# Approximate values from a learned model for real and hypothetical materials

Within ML-r2SCAN+rVV10, BaAl2Te2Se2 (Cccm) is found to have a mean vibrational frequency of 160 cm⁻¹.

BaSi (I4/mmm) was studied in ML-r2SCAN meta-GGA, where its mean vibrational frequency equals 148 cm⁻¹.